ML estimates for known or invented materials (not first-principles results).

compound & symmetry & method & result \\
\hline
Ca2MgS3 & Immm & ML-r²SCAN & valence-band hole effective mass 0.92 m0 \\
K3H2Cl3 & C2/m & ML-r2SCAN+rVV10 & valence-band hole effective mass 7.3 m0 \\
Rb2PaI6 & Fm-3m & ML-r2SCAN+rVV10 & valence-band hole effective mass 23.7 m0 \\
BeZnB2S5 & C2/c & ML-r²SCAN & valence-band hole effective mass 1.09 m0 \\
Pd3Si2S6 & R-3m & ML-r²SCAN & valence-band hole effective mass 1.86 m0 \\
RbFrThCl6 & P-31c & ML-r2SCAN+rVV10 & valence-band hole effective mass 16.1 m0 \\
VUBr6 & C2/m & ML-r2SCAN+U+rVV10 & valence-band hole effective mass 10.8 m0 \\
Cs3Na2PuBr9 & P-3m1 & ML-r2SCAN+rVV10 & valence-band hole effective mass 3.06 m0 \\
CoNpI6 & P321 & ML-r2SCAN+U+rVV10 & valence-band hole effective mass 3.5 m0 \\
Ag2ZrF8 & P-3m1 & ML-r²SCAN & valence-band hole effective mass 1.30 m0 \\
Ca3H5KO4 & P21/c & ML-r2SCAN+rVV10 & valence-band hole effective mass 7.7 m0 \\
ZnMnF4 & Cmcm & ML-r2SCAN+U & valence-band hole effective mass 6.7 m0 \\
RbNaLiMgH5 & P4/mmm & ML-r2SCAN+rVV10 & valence-band hole effective mass 0.96 m0 \\
Cs2MgTe2 & Ibam & ML-r2SCAN+rVV10 & valence-band hole effective mass 1.77 m0 \\
Y2Sc2HgS7 & Pm & ML-r²SCAN & valence-band hole effective mass 0.88 m0 \\
Cs3RbTl8P4O16 & P21/c & ML-r2SCAN+rVV10 & valence-band hole effective mass 1.69 m0 \\
K2Ti2SiBi2O10 & C2 & ML-r2SCAN+rVV10, without spin-orbit coupling, averaged at 300 K, over all directions & ⟨m_h*⟩ 4.5 m0 \\
anticotunnite lithium sulfide & - & ML-r²SCAN & valence-band hole effective mass 1.00 m0 \\
C14H19BrO4 & P21 & ML-r2SCAN+rVV10 & valence-band hole effective mass 12.5 m0 \\
AlTeSe2 & Pc & ML-r2SCAN+rVV10 & valence-band hole effective mass 1.10 m0 \\
ZrTiTeF12 & I41/amd & ML-r2SCAN+rVV10 & valence-band hole effective mass 2.20 m0 \\
BaLaF5 & C2/c & ML-r2SCAN+U & valence-band hole effective mass 6.2 m0 \\
cobalt(II) sulfide & P42/m & ML-r²SCAN & valence-band hole effective mass 2.47 m0 \\
K3RbTa4F24 & C2/m & ML-r²SCAN & valence-band hole effective mass 34 m0 \\